Approximate values from a learned model for possibly hypothetical materials:

FeO48Te7Y16 (P1)
functional: ML-HSE06
estimated band gap: 2.57 eV

Mg2Rh3V (P4/mmm)
functional: ML-r²SCAN
estimated band gap: 0.00 eV

CoH5In2N2O5 (P2_1/c)
functional: ML-r2SCAN+rVV10
formation energy: -1.08 eV/atom

AgBi2Se3Cl (P21/m), C on Bi's site
functional: ML-r2SCAN+rVV10 with HSE06 band edges
remark: further charges may be stable
transition level above valence band (0/-1): 0.10 eV